Estimates for ideal, clean interfaces

We ran surrogate r²SCAN+rVV10 on a film of orthorhombic MoP2(010) on face-centered cubic Al(100) and found that its W_sep is 1.66 J/m^2.
We ran surrogate r²SCAN+rVV10 on a film of trigonal IrGe4(10-11) on hexagonal La(0001) and found that its W_sep is 2.79 J/m^2.
We ran surrogate r²SCAN+rVV10 on a film of cubic V3Sn(100) on HfO2(001) (Pbca) (remark: this method failed a lab check: work of separation) and found that its W_sep is 2.7 J/m^2.
We ran surrogate r²SCAN+rVV10 on a film of cubic LaPb3(110) on Chevrel-phase Mo3Te4(01-12) and found that its W_sep is 1.2 J/m^2.
We ran surrogate r²SCAN+rVV10 on a film of cubic Pd16S7(110) on CsCl-type VTc(110) and found that its W_sep is 3.8 J/m^2.
We ran surrogate r²SCAN+rVV10 on a film of cubic TiIr3(100) on tetragonal Sn(101) and found that its W_sep is 3.55 J/m^2.
We ran surrogate r²SCAN+rVV10 on a film of body-centered cubic Nb(110) on tetragonal BaHfN2(001) (remark: this method failed a lab check: work of separation) and found that its W_sep is 1.26 J/m^2.
When a film of hexagonal V2AlC(0001) on monoclinic NbSe3(001) is calculated with surrogate r²SCAN+rVV10, the W_sep is 3.17 J/m^2.
When a film of cubic TiCoSb(110) on monoclinic SrBiO3(10-1) is calculated with surrogate r²SCAN+rVV10, the W_sep is 3.53 J/m^2.
We ran surrogate r²SCAN+rVV10 on a film of cubic Ca(100) on cubic BaSnO3(100) (remark: this method failed a lab check: work of separation) and found that its W_sep is 3.39 J/m^2.
When Pm-3n V3Ge(111) on P63/mmc Ta2GaC(0001) is calculated with surrogate r²SCAN+rVV10, the W_sep is 4.5 J/m^2.
When a film of hexagonal Re(0001) on orthorhombic FeSe2(001) is calculated with surrogate r²SCAN+rVV10 (remark: this method failed a lab check: work of separation), the W_sep is 3.28 J/m^2.
When a film of orthorhombic Mo2C(010) on hexagonal BeO(0001)B is calculated with surrogate r²SCAN+rVV10 (remark: this method failed a lab check: work of separation), the W_sep is 1.74 J/m^2.
When a film of monoclinic Ta2Se3(10-1) on hexagonal Hf(0001) is calculated with surrogate r²SCAN+rVV10, the W_sep is 2.19 J/m^2.
When a film of rhombohedral Ni3C(10-14) on hexagonal Ti(10-10) is calculated with surrogate r²SCAN+rVV10, the W_sep is 5.76 J/m^2.
When P3121 GaPO4(10-10) on P42/mnm Bi2MgO6(101) is calculated with surrogate r²SCAN+rVV10, the W_sep is 1.09 J/m^2.